Machine-learning estimates for materials that may not exist (not first-principles results).

compound, method, remark, hole barrier from the first layer into the second [eV]
"BiSc0.25Ga0.75O3/KSb0.5Nb0.5O3 interface, coherently strained to (001)-oriented LaAlO3", an ML model of a dielectric-dependent hybrid+SOC, this method failed a lab check, 1.5
"SrTiO3/AgNbO3 interface, coherently strained to (001)-oriented Ca0.5Pb0.5Zr0.5Ge0.5O3", an ML model of a dielectric-dependent hybrid+SOC, this method failed a lab check, -0.6
"β-Al0.5In0.25Ga1.25O3/β-Ga0.75Al1.25O3 interface, coherently strained to (001)-oriented β-AlGaO3", an ML model of a dielectric-dependent hybrid+SOC, this method failed a lab check, 0.3
SrHf0.25Ti0.75O3/SrSnO3 on PrScO3(001), an ML model of a dielectric-dependent hybrid+SOC, this method failed a lab check, 0.8
"Pb0.5Ba0.5ZrO3/KSb0.75Ta0.25O3 interface, coherently strained to (001)-oriented BaTi0.25Ge0.75O3", an ML model of a dielectric-dependent hybrid+SOC, this method failed a lab check, 1.4
"PbSnO3/KNb0.25Ta0.75O3 interface, coherently strained to (001)-oriented SrTiO3", an ML model of a dielectric-dependent hybrid+SOC, this method failed a lab check, 0.7
"LaGa0.5Al0.5O3/KTaO3 interface, coherently strained to (001)-oriented Ba0.5Pb0.5Hf0.25Sn0.75O3", an ML model of a dielectric-dependent hybrid+SOC, this method failed a lab check, 0.1
"SrHfO3/KNb0.5Ta0.5O3 interface, coherently strained to (001)-oriented Sr0.5Pb0.5HfO3", an ML model of a dielectric-dependent hybrid+SOC, this method failed a lab check, -0.6